formula & space group & method & Drude plasma energy ħΩ_p [eV] \\
\hline
cubic Fr$_{3}$Y$_{6}$Mn$_{16}$Se$_{24}$S$_{8}$ & Fm-3m, no. 225 & ML-r²SCAN & 1.0 \\
cubic Zn$_{4}$Sn$_{5}$Bi$_{6}$Te & F-43m, no. 216 & ML-r2SCAN+rVV10 & 1.1 \\